Estimates, from a fitted model

# ML-estimated photoemission threshold [eV]; ML-estimated Young's modulus [GPa]; ML-estimated formation enthalpy [eV/at.]
MnCrSeF: 5.2 72 -1.41
Cs5K4SbAs2: 1.8 17 -0.53
RbBaSeF (P4/nmm, tetragonal): 4.3 43 -2.68
Ge₃As₄: 5.4 73 -0.07
CH₆OSnBr₃: 6.3 13 -0.53
InMg₂LiSe₄ (I4̄2m, tetragonal): 6.7 41 -1.21
CH6NReCl3: 6.9 17 -0.50
Pb₀.₉₇Mg₀.₀₃Se: 5.0 66 -0.52
CsF₆PtZn: 6.9 46 -2.21
Te₀.₃W₀.₇O₃: 9.8 170 -1.83
Cu0.6Li0.4I: 5.9 26 -0.75
GdAgBr4: 7.3 25 -1.60
Cs₃As₂I₉: 5.8 17 -0.89